The numbers that follow are not calculations or measurements: all are machine-learned estimates of what the specified method would give. Some random noise has been added.

As for a layer of Ni(111) on a substrate of SnO2(100) (rutile structure) with 1.1e15 B atoms per square centimetre sandwiched between them (remark: this method failed a lab check: a work of adhesion's change between two substrates), the relaxed interfacial work of separation with ML-estimated r2SCAN+rVV10 comes out at 3.0 J/m².
This section concerns the Tl(0001)/Ti-ended 211 MAX-type Ti2AlN(0001) interface with F at a dose of 3.0e14 cm^-2 (remark: not checked against measurements), whose work of separation (relaxed, with the impurity staying on whichever surface gives the lower energy) in ML-estimated r2SCAN is 1.5 J/m2.
The value we adopt for the ML-estimated r2SCAN relaxed separation work (lower of the values for leaving the impurity on the film or on the substrate) of the Rh(111)/PdCoO2(01-12) (delafossite structure) interface after the addition of 4.4 Zr atoms per square nanometre (remark: not checked against measurements) is 2.21 J/m2.
For a system consisting of the LaPt5/Ge(111) interface with a single Zn interstitial (remark: an idealized interface), the ML-estimated r2SCAN dopant segregation energy (positive if the dopant prefers the semiconductor interior to every interface site) is about -2.3 eV.
Note on the Sb(0001)/Si-ended FeSi-type CoSi(111) boundary decorated with F at 1/3 monolayer coverage (remark: this method has passed no lab check, and failed one on pairs that react): relaxed work of separation (cost per unit area of detaching the film, with the impurity on the more favourable face) with ML-estimated r2SCAN+rVV10 is 1.1 J/m².
If you need the defect-pair binding energy (all species neutral, positive for attraction) for a single Ag interstitial immediately neighbouring substitutional Se on the C site in diamond, ML-estimated HSE06 gives about 1.3 eV.
For the nearest-neighbour pair of the Mn interstitial and the Cr_Ca substitutional defect in fluorite CaF2, the neutral binding energy (referenced to the two isolated neutral defects, positive if pairing is favoured) at the ML-estimated HSE06 level of theory is 4.38 eV.
For reference, the ML-estimated HSE06 neutral-state binding energy for one B atom in an interstitial position immediately neighbouring Hf on the W sublattice in bulk 2H-WSe2 is 1.3 eV.
For an interface between Nb3Ge and SiGe(110) containing a single Be atom replacing Si (remark: an idealized interface), the segregation energy per atom (most stable interface position minus a position inside the semiconductor) at the ML-estimated r2SCAN level of theory is -1.3 eV.
The short answer is that the ML-estimated HSE06 neutral complex binding energy for a pair of adjacent defects in monolayer MoSe2 comprising one Mo atom adsorbed on the sheet and the Br-on-Se substitution is 2.42 eV.
